# Machine-learning estimates for real and hypothetical materials

| compound | symmetry | case | functional | remark | result |
|---|---|---|---|---|---|
| PtTe2 on top of Ge (111) | - | - | ML-r2SCAN with HSE06 band edges | this method failed a lab check | barrier height ΦBn 0.58 eV |
| amorphous Si64Sc36 oxynitride with 40% N | - | - | ML-DFT-HSE06 | a learned potential made the glass | predicted gap with tail states 4.13 eV |
| PbZrO3/SrHfO3 interface on SrTiO3(001) | - | - | an ML model of a dielectric-dependent hybrid+SOC | this method failed a lab check | conduction band offset ΔEc (positive if lower in PbZrO3) 1.84 eV |
| P63/mmc Lu(0001) on Fd-3m C(110) | - | - | ML-r2SCAN+rVV10 | this method failed a lab check | work of separation 5.00 J/m2 |
| hexagonal LaBr3 (10-10)/trigonal SiO2 (10-10) interface | - | - | ML-r2SCAN+rVV10 with HSE06 band edges | - | valence band offset ΔEv (positive if lower in SiO2) 2.17 eV |
| lithium yttrium oxide LiYO2 | Pbcm | (101) surface | ML-DFT-r2SCAN | - | IP 4.85 eV |
| strontium vanadium oxide SrV2O4 | P2_1/c | - | ML-DFT-r2SCAN | - | ε∞ (r2SCAN) 5.70 |
| WCoGdNaO6(001) surface | P2_1 | from the bulk band edges | ML-r2SCAN+U | - | IP 4.66 eV |
| IrO2 (110)/monolayer WSe2 junction | - | - | ML-r2SCAN+rVV10 | - | unrelaxed W_sep 0.52 J/m2 |
| SnY4Rb2Se2S6 | P1 | - | ML-DFT-r2SCAN | - | formation energy -1.96 eV/atom |
| CeRb3P2Se8 | Ima2 | - | ML-r2SCAN+rVV10 | without LO-TO splitting | highest phonon wavenumber at q = 0 (without LO–TO splitting) 464 cm^-1 |
| sodium palladium oxide Na2Pd3O4 | Immm | (130) surface | ML-DFT-r2SCAN | - | IP 3.85 eV |
| Mg8CoAg4Ru3 intermetallic | Pm | - | ML-DFT-r2SCAN | - | incompressibility 85 GPa |
| copper (Cu) | - | dilute Ti solute | ML-DFT-r2SCAN | - | heat of solution with respect to the pure elemental solute 0.26 eV |
| ordered Gd3In0.125Ga0.875O6 | Cm | - | ML-DFT-r2SCAN | - | formation energy -3.33 eV/atom |
| YNO4 | Pnma | - | ML-r2SCAN+U and HSE06 | - | ε_inf 3.07 |
| calcium chromium oxide Ca2CrO5 | C2/m | carriers: holes | ML-HSE06 with spin-orbit coupling where it matters, averaged at 300 K, over all directions | - | ⟨mh*⟩ (HSE06) 2.82 m_e |
| Ca5Sn2O12S | Pnma | - | ML-DFT-r2SCAN | without LO-TO splitting | highest phonon wavenumber at q = 0 (without LO–TO splitting) 1036 cm^-1 |
| amorphous TaYAlHfOx (Ta:Y:Al:Hf = 62:22:10:6) | - | - | ML-r2SCAN+rVV10 | a learned potential made the glass | Young's modulus (Y) 103 GPa |
| La4Mn3In9Au6 intermetallic | P6_3/mmc | (10-10) surface | an ML model of the study of adsorption in HSE06 (starting from r2SCAN's structures) | - | adsorption energy E_ads of N at the HSE06 level -0.80 eV |
| amorphous Zr46Sr35Al12La7 oxynitride with 38% N | - | - | ML-r2SCAN with HSE06's shift | a learned potential made the glass; this method failed a lab check | predicted optical band gap (Tauc) 3.34 eV |
| niobium metal (Nb) | - | dilute Bi solute | ML-DFT-r2SCAN | - | heat of solution with respect to the pure elemental solute -0.11 eV |
| HgCuAgGeTe4(211) surface | I-4 | - | ML-r2SCAN+rVV10 | - | specific surface energy 0.45 J/m2 |
| barium titanium telluride BaTiTe3 | R3m | V_{Ba} migration, ion charge: 2, path: the easiest | ML-r2SCAN on a learned potential's paths | - | diffusion barrier 1.84 eV |
| LaGaMoO6 | Pmm2 | - | ML-DFT-r2SCAN | without LO-TO splitting | highest phonon wavenumber at q = 0 (without LO–TO splitting) 839 cm^-1 |
| silver yttrium telluride AgYTe2 | R-3m | hydrogen interstitial | ML-DFT-HSE06 | further charges may be stable | charge-state transition level (+/0) referenced to the VBM 0.44 eV |
| In0.25Al0.75As0.4375P0.5625/MgSeTe (Te content 25%) interface on GaAs(001) | - | - | ML-HSE06+SOC | this method failed a lab check | valence band offset ΔEv (positive if lower in MgSe0.75Te0.25) 0.41 eV |
| Y2Cu2In intermetallic | P4/mbm | - | ML-DFT-r2SCAN | - | incompressibility 78 GPa |
| amorphous As–Te–S (20 at.% As, 12 at.% Te and 68 at.% S) | - | - | ML-r2SCAN+rVV10 | a learned potential made the glass | Young's modulus (Y) 13.3 GPa |
| Sr2GaGe5 | Cmcm | (111) surface | ML-DFT-r2SCAN | - | work function Φ 3.55 eV |
| ordered ZnIn0.8Ga1.2S4(110) surface | P2_12_12 | - | ML-r2SCAN+rVV10 | - | IP 6.15 eV |
| NiAl(110) on BeO(11−20) (wurtzite structure) | - | - | ML-r2SCAN+rVV10 with HSE06 band edges | - | barrier height ΦBn 4.97 eV |